Machine-learning estimates, not calculations

## monoclinic HfO2 (space group P21/c), O vacancy beside substitutional Be on the Hf sublattice
ML-HSE06 results
binding energy (positive if they attract) (Be_Hf(0) + v_O(+2) → Be_Hf–v_O(+2)): 1.67 eV

## Si-I, Ag on Si's site next to interstitial Fe
ML-HSE06 results
binding energy when E_F lies at mid-gap: 0.91 eV